Estimates for ideal, clean interfaces

| Compound | Functional | Remark | W_sep [J/m^2] |
|---|---|---|---|
| orthorhombic AlInN2 (110) [wurtzite (10-10)] covered by cubic MgAu (100) | surrogate r2SCAN+rVV10 | this method failed a lab check: work of separation | 1.99 |
| orthorhombic Pb2OClF (010) covered by tetragonal CuInS2 (110) | surrogate r2SCAN+rVV10 | - | 0.49 |
| Pmc21 InGaN2(100) [wurtzite (11-20)] on Pnma CaZrO3(010) | surrogate r2SCAN+rVV10 | - | 2.55 |
| cubic HoS (100) covered by cubic SrMg (110) | surrogate r2SCAN+rVV10 | - | 0.94 |
| Cmc21 WP2(010) on Pbcn AlTaO4(010) | surrogate r2SCAN+rVV10 | this method failed a lab check: work of separation | 0.46 |
| Fm-3m RbCl(100) on I-42d CuBS2(101) | surrogate r2SCAN+rVV10 | - | 0.48 |
| cubic Co2MnSi (110) covered by cubic YZn (110) | surrogate r2SCAN+rVV10 | - | 3.12 |
| P63/mmc Ti2InN(0001) on Im-3m K(110) | surrogate r2SCAN+rVV10 | - | 0.99 |